Within ML-r2SCAN with hybrid band edges, a-Ga0.8Ba0.2O1.4 on a GaP substrate (remark: a learned potential made the glass; this method failed a lab check) is found to have a barrier height for electrons going from GaP to Ga0.8Ba0.2O1.4 of 0.01 eV.
Within ML-r2SCAN with hybrid band edges, a-Sn0.8La0.2O1.9 on a single-layer MoTe2 substrate (remark: a learned potential made the glass; this method failed a lab check) is found to have a barrier height for electrons going from MoTe2 to Sn0.8La0.2O1.9 of -0.85 eV.
Within ML-r2SCAN with hybrid band edges, a-Be0.9B0.1O1.05 on a 3C-SiC substrate (remark: a learned potential made the glass; this method failed a lab check) is found to have a barrier height for electrons going from 3C-SiC to Be0.9B0.1O1.05 of 3.95 eV.
a-Dy0.6Ga0.4O1.5 on a single-layer WS2 substrate was studied in ML-r2SCAN with hybrid band edges (remark: a learned potential made the glass; this method failed a lab check; 4f levels left out), where its barrier height for electrons going from WS2 to Dy0.6Ga0.4O1.5 equals 2.07 eV.
a-Hf0.8P0.2O2.1 on a GaN substrate was studied in ML-r2SCAN with hybrid band edges (remark: a learned potential made the glass; this method failed a lab check), where its barrier height for electrons going from GaN to Hf0.8P0.2O2.1 equals 2.48 eV.
Within ML-r2SCAN with hybrid band edges, amorphous BeZrO3 on 4H-SiC (remark: a learned potential made the glass; this method failed a lab check) is found to have a barrier height for electrons going from 4H-SiC to BeZrO3 of 0.76 eV.
Within ML-r2SCAN with hybrid band edges, a-Ga2Ca2O5 on a GaN substrate (remark: a learned potential made the glass; this method failed a lab check) is found to have a barrier height for electrons going from GaN to Ga2Ca2O5 of 0.91 eV.
amorphous Ti0.8Hf0.2O2 on Ga2AsSb was studied in ML-r2SCAN with hybrid band edges (remark: a learned potential made the glass; this method failed a lab check), where its barrier height for electrons going from Ga2AsSb to Ti0.8Hf0.2O2 equals 1.17 eV.
Within ML-r2SCAN with hybrid band edges, amorphous Sc0.8Al0.2O1.5 on monolayer WSe2 (remark: a learned potential made the glass; this method failed a lab check) is found to have a barrier height for electrons going from WSe2 to Sc0.8Al0.2O1.5 of 2.01 eV.
a-Pr0.6Hf0.4O1.7 on a GaSb substrate was studied in ML-r2SCAN with hybrid band edges (remark: a learned potential made the glass; this method failed a lab check; 4f levels left out), where its barrier height for electrons going from GaSb to Pr0.6Hf0.4O1.7 equals 2.30 eV.
amorphous Ta0.8La0.2O1.97N0.22 on Ge was studied in ML-r2SCAN with hybrid band edges (remark: a learned potential made the glass; this method failed a lab check), where its barrier height for electrons going from Ge to Ta0.8La0.2O1.97N0.22 equals 1.69 eV.
Within ML-r2SCAN with hybrid band edges, a-P0.9Lu0.1O2.4 on a Ge substrate (remark: a learned potential made the glass; this method failed a lab check) is found to have a barrier height for electrons going from Ge to P0.9Lu0.1O2.4 of 4.70 eV.